Compound & Space group & System & Functional & Remark & Result \\
\hline
VPS$_{3}$ & R-3, rhombohedral & P/S site exchange, charge: 0 & ML-r2SCAN+rVV10 & - & energy cost of swapping two nearby atoms 3.35 eV \\
amorphous molybdenum-hafnium (69 at.% Mo and 31 at.% Hf) & - & - & ML-r2SCAN & a learned potential made the glass; the modulus is about 15% above a fully relaxed glass's & modulus of elasticity 126 GPa \\
RbMgF$_{3}$ & R3c, rhombohedral & - & ML-r2SCAN & - & average electron effective mass 0.49 mₑ \\
SrMg2N2 & P-3m1 & Mg and Sr on each other's sites, charge: 0 & ML-r2SCAN & - & energy cost of swapping two nearby atoms 2.77 eV \\
Sr$_{2}$Cu$_{2}$SbP & P-6m2, hexagonal & - & ML-r2SCAN+rVV10 & - & formation energy per atom -0.86 eV/atom \\
C$_{13}$H$_{11}$N & Pc, monoclinic & - & ML-r2SCAN+rVV10 & - & hole effective mass m$_{h}$* 6.2 mₑ \\
Sr$_{24}$Ti$_{7}$SiO$_{40}$ & I-4m2, tetragonal & - & ML-r2SCAN & - & formation energy per atom -3.22 eV/atom \\
amorphous gallium-arsenic-hydrogen (27 at.% Ga, 25 at.% As and 48 at.% H, ρ = 1.553 g/cm³) & - & - & ML-r2SCAN+rVV10 & a learned potential made the glass & modulus of elasticity 34.9 GPa \\
HfAl$_{2}$(11-21) & P6$_{2}$22, hexagonal & - & ML-RPBE & - & E$_{ads}$(N) from RPBE -1.94 eV \\
HfSi$_{2}$(11-22) & P6$_{4}$22, hexagonal & - & ML-r2SCAN & - & surface formation energy 1.71 J/m^2 \\
Zr3Ge4 & I-43d & - & ML-r2SCAN & - & estimated bandgap energy 0.00 eV \\
BiAlO$_{3}$–SrTiO$_{3}$ heterointerface grown on Ca$_{0.5}$Pb$_{0.5}$TiO$_{3}$(001) & - & - & an ML model of a dielectric-dependent hybrid + spin-orbit coupling & this method failed a lab check & valence band offset (BiAlO$_{3}$ relative to SrTiO$_{3}$) 0.50 eV \\
CuVTe$_{2}$(01-11) & P-3m1, trigonal & - & ML-r2SCAN & - & work function φ 4.75 eV \\
NiBi$_{2}$ & C2/m, monoclinic & - & ML-r2SCAN & - & formation energy per atom 0.03 eV/atom \\
Li$_{3}$Rh$_{2}$NpSe$_{6}$ & C2/m, monoclinic & - & ML-r2SCAN+rVV10 & without LO-TO splitting & highest-frequency Γ mode without LO–TO splitting 292 1/cm \\
Zn$_{0.6875}$Cd$_{0.3125}$S$_{0.75}$Se$_{0.25}$–In$_{0.125}$Al$_{0.875}$As$_{0.625}$P$_{0.375}$ heterointerface grown on GaAs(001) & - & - & ML-HSE06 + spin-orbit coupling & this method failed a lab check & conduction band offset (In$_{0.125}$Al$_{0.875}$As$_{0.625}$P$_{0.375}$ relative to Zn$_{0.6875}$Cd$_{0.3125}$S$_{0.75}$Se$_{0.25}$) 0.30 eV \\
ScNbO$_{4}$(10-2) & C2/c, monoclinic & from the bulk band edges & ML-r2SCAN & - & ionization potential 7.27 eV \\
Mo$_{3}$Si (100) (Pm-3n)/Ge$_{2}$ON$_{2}$ (010) (Cmc2$_{1}$) interface & - & - & ML-r2SCAN+rVV10 with HSE06 band edges & this method failed a lab check & Schottky barrier to the conduction band 1.55 eV \\
amorphous arsenic-selenium-sulfur (7 at.% As, 31 at.% Se and 62 at.% S) & - & - & ML-r2SCAN+rVV10 & a learned potential made the glass & formation energy relative to the pure elements 0.09 eV/atom \\
Na$_{2}$BeGeAs$_{2}$ & P3m1, trigonal & - & ML-r2SCAN & - & average electron effective mass 0.38 mₑ \\
NiCu2 & P6/mmm & (10-11) surface & ML-r2SCAN & - & work function φ 4.80 eV \\
NiAl (111) (Pm-3m)/Dy$_{2}$O$_{3}$ (110) (Ia-3) interface & - & - & ML-r2SCAN+rVV10 with HSE06 band edges & this method failed a lab check; 4f levels left out & Schottky barrier to the conduction band 1.40 eV \\
RbLiU$_{2}$S$_{5}$ & I4/mcm, tetragonal & - & ML-r2SCAN & - & estimated bandgap energy 0.33 eV \\
Er2MgTe4 & R3m & - & ML-r2SCAN+rVV10 & 4f levels left out & estimated bandgap energy 1.21 eV \\